ML-r²SCAN gives AgScS2 (space group Pna21) a frequency of the uppermost LO branch as q → 0 of 405 1/cm.
ML-r2SCAN+U predicts that Ni4Bi3Se2F15 (space group I4mm) has a frequency of the uppermost LO branch as q → 0 of 539 1/cm.